crystal; space group; case; theory; remark; result
amorphous Si8Ga19Te73; -; -; ML-r²SCAN+D3; a learned potential made the glass; predicted bandgap without tail states 1.04 eV
monolayer MoSe2 on RuO2(110); -; -; ML-r²SCAN+rVV10; -; W_ad (unrelaxed) 0.42 J/m^2
KHSiO3; #14; -; ML-r²SCAN+rVV10; without LO-TO splitting; highest-frequency Γ mode without LO–TO splitting 2661 cm⁻¹
Ba3LaP3; #198; -; ML-DFT-r2SCAN; -; bulk modulus 40.4 GPa
amorphous Fe0.45Mn0.42Hf0.13; -; -; ML-DFT-r2SCAN; a learned potential made the glass; mass density 8.39 g/cm³
HfTeS; P2/m; -; ML-r²SCAN+rVV10; -; heat of formation -1.39 eV/atom
amorphous SiO2/HfO2 gate stack with 10.9×10¹⁴ cations/cm² in its 50% Ag–50% Lu oxide dipole layer; -; -; ML-DFT-r2SCAN; "a learned potential made the glass; this method failed a lab check; the HfO2 is largely crystalline"; threshold voltage shift ΔV_th -0.804 V
In2SbTe2; #6; V_Sb center; ML-DFT-HSE06; further charges may be stable; charge-state transition level (0/1-) referenced to the VBM 0.41 eV
Zn6Pt5; Immm; -; ML-DFT-r2SCAN; -; bulk modulus 172 GPa
CuCa5O6(110); #12; from the bulk band edges; ML-DFT-HSE06; -; ionisation energy 4.60 eV
amorphous Zn0.82Ga0.18O1.09; -; -; ML-r²SCAN+rVV10; a learned potential made the glass; mass density 5.42 g/cm³
amorphous TaSiOxNy (Ta:Si = 50:50, O:N = 76:24); -; -; an ML model of a learned potential; -; mass density 5.05 g/cm³
FeVO4; #12; neutral v_V center, V-rich; ML-DFT-r2SCAN; -; formation energy E_f 11.41 eV
Pd with Pb in solid solution (700 K); -; -; ML-DFT-r2SCAN; -; intergranular segregation free energy -0.33 eV
orthorhombic Na2PtO2(010) on cubic BeS(100); -; -; ML-r²SCAN+rVV10 with HSE06 band edges; -; E_v(Na2PtO2) - E_v(BeS) 0.48 eV
Ru3Ir5; #65; -; ML-DFT-r2SCAN; -; ω_p 8.73 eV
LaYSc4Mn18; #166; -; ML-DFT-r2SCAN; -; heat of formation -0.06 eV/atom
SiC; #156; Al_C center, in the growth that favours it most; ML-r²SCAN with HSE06 band edges; further charges may be stable; E_form (E_F at midgap) 7.36 eV
LiScZn2Te4(0001); #160; -; ML-r²SCAN+rVV10; -; γ_surf 0.41 J/m^2
cubic CaO(100) on tetragonal Cu2CdSnTe4(101); -; -; ML-r²SCAN+rVV10 with HSE06 band edges; -; E_v(CaO) - E_v(Cu2CdSnTe4) -1.72 eV
Cu3Au(111)–baddeleyite-type ZrO2(111) interface; -; -; ML-r²SCAN+rVV10 with HSE06 band edges; -; n-type Schottky barrier 1.46 eV
Yb2CuGe4O12(111); #2; -; ML-r²SCAN+U; -; γ_surf 0.92 J/m^2
BaCa2P2; #164; -; ML-DFT-r2SCAN; -; heat of formation -1.37 eV/atom
Ga2Fe7(010); #69; -; ML-DFT-r2SCAN; -; γ_surf 1.90 J/m^2